Predictions of a model fitted to DFT for possibly hypothetical materials

We ran ML-DFT-r2SCAN on orthorhombic Ag2Zn5Al [Pbam, #55] and found that its resistivity times mean free path along best axis is 8.9 ×10⁻¹⁶ Ω m².
When monoclinic La2CuSe4 [P2_1/c, #14] is calculated with ML-DFT-HSE06, the birefringence is 0.107.
We ran ML-r2SCAN+rVV10 on tetragonal P7Pb3F39 [P-4m2, #115] and found that its gap slope with pressure is -9 meV/GPa.
We ran ML-DFT-r2SCAN on tetragonal BaYAu2 [P4/mmm, #123] and found that its rms Fermi velocity is 5.41 ×10⁵ m/s.
When Zn3ScAlO6 [P-3m1] is calculated with ML-DFT-r2SCAN, the highest polar longitudinal frequency is 749 cm-1.
We ran ML-DFT-r2SCAN on tetragonal CaHf2Ti11W6 [P4/mmm, #123] and found that its reflectance (633 nm) is 54.4 %.
When tetragonal V7Bi [I4/mmm, #139] is calculated with ML-DFT-r2SCAN, the reflectance (450 nm) is 54.4 %.
When rhombohedral K2Sr(TeO3)2 [R-3m, #166] is calculated with ML-r2SCAN shifted to the HSE06 gap, the Abbe number is 28.2.
When Na2Sn3PuSe6 [C2/m] is calculated with ML-r2SCAN+rVV10, the net moment is 0.001 μB per atom.
When monoclinic MoGe2O6 [C2/m, #12] is calculated with ML-r2SCAN+U, the largest spin moment within a sphere is 1.14 μB.
We ran ML-r2SCAN shifted to the HSE06 gap on monoclinic Rb2CaBa2O4 [C2/m, #12] and found that its birefringence at 589 nm is 0.074.
When F on Se's site in Ag2Ga2SeS3 [C2] (in the growth that favours it most) is calculated with ML-r2SCAN with HSE06 band edges (remark: further charges may be stable), the formation energy with Fermi level at valence band top (charge -1) is 3.28 eV.